Machine-learning estimates, not calculations

ML-predicted HSE06 predicts that I on O's site next to interstitial F in monoclinic HfO2 in P21/c has a binding energy (attraction positive) for I_O(+5) + F_i(+1) → I_O–F_i(+6) of 1.74 eV.

ML-predicted HSE06 predicts that the Hf_Al-Fe_i pair in sapphire (Al2O3) has a binding energy (positive if they attract) (Hf_Al(-1) + Fe_i(0) → Hf_Al–Fe_i(-1)) of 1.36 eV.